Machine-learning estimates, not calculations

B2 YAg(100)/tetragonal VNi3(001) interface / ML-r2SCAN+rVV10 / work of separation: 4.03 J/m²
I4/mcm Mo2B(101) on Cmcm ScGe(001) / ML-r2SCAN+rVV10 / work of separation: 3.69 J/m²